Estimates, from a fitted model

Columns: ML-estimated enthalpy of formation [eV/atom]; ML-estimated highest Γ-point phonon frequency [THz]
Ag3NbTeO3, -1.1, 20
Te3V2O11, -1.7, 28
IO, -0.22, 20
NiS1.8Se0.2, -0.42, 14
molybdenum gallium germanide (MoGa1.46Ge0.54), -0.22, 9.5
intermetallic Cu1.5NbAl0.5, -0.22, 12
beryllium magnesium oxide (Be0.28Mg0.72O), -3.1, 22
magnesium manganese oxide (MgMn6O13), -2.0, 23
lanthanum iron nitride (La3FeN4), -1.4, 19
indium silver sulfide (In4Ag6S9) (space group P1), -0.45, 10
tantalum pentaiodide (TaI5), -0.47, 6.4
EuOF, -3.8, 14
tellurium disulfide (TeS2), 0.00, 11
iron monoantimonide (FeSb), -0.08, 7.6
K3ErAlSbP2, -0.78, 12
Sr2ErZnFeO6, -2.8, 20